Surrogate-model predictions

compound; symmetry; system; theory; remark; result
rhombohedral lanthanum aluminate; -; Au interstitial migration, 1- charge state; ML-estimated HSE06; -; migration barrier 1.15 eV
bixbyite indium oxide; Ia-3; complex of Zn incorporated on the In sublattice and S incorporated on the O sublattice (Zn_In–S_O); ML-HSE06; shallow levels aren't counted; transition level ε(+5/+3) measured from the VBM 1.19 eV
zinc telluride; -; B interstitial migration, 3+ charge state; ML-estimated r²SCAN; -; migration barrier 0.9 eV
monoclinic zirconia; -; complex of W incorporated on the Zr sublattice and In incorporated on the Zr sublattice (W_Zr–In_Zr); surrogate HSE06; shallow levels aren't counted; transition level ε(+2/+1) measured from the VBM 0.25 eV
germanium; -; complex of substitutional Na and substitutional Au (Na_Ge–Au_Ge); ML-estimated HSE06; shallow levels aren't counted; transition level ε(-1/-2) measured down from the CBM 0.28 eV
monoclinic hafnium oxide; P21/c; complex of interstitial N and Ca incorporated on the Hf sublattice (N_i–Ca_Hf); ML-predicted HSE06; -; association energy (Ca_Hf (q = -2) + N_i (q = +2) ⇌ (Ca_Hf-N_i) (q = 0), energy released on pairing) 1.7 eV
β-gallium oxide; C2/m; complex of interstitial K and Ge incorporated on the Ga sublattice (K_i–Ge_Ga); ML-estimated HSE06; shallow levels aren't counted; transition level ε(+2/0) measured from the VBM 4.09 eV
magnesium oxide; -; complex of Sb incorporated on the Mg sublattice and Hf incorporated on the Mg sublattice (Sb_Mg–Hf_Mg); ML-HSE06; shallow levels aren't counted; transition level ε(+4/+3) measured from the VBM 1.97 eV